Surrogate-model predictions for known or invented materials

crystal; space group; case; method; remark; result
Si30H37NO6; P1; -; ML-r2SCAN+rVV10; -; predicted band gap Eg 2.85 eV
Sr₂MgSb₂S₅O₅; Pmmn, No. 59; at 300 K; ML-r2SCAN; -; lattice thermal conductivity κl in the absence of isotopic disorder 1.52 W/mK
stack of two PbTa₂Te₄ monolayers; -; -; ML-r2SCAN+rVV10; this method failed a lab check; ideal work of separation 0.372 J/m2
Ca₈Be₄Ir₂RuO₁₈; Pca2₁, No. 29; -; ML-r2SCAN; -; average linear thermal expansivity at T = 300 K 8.9 ×10⁻⁶ K⁻¹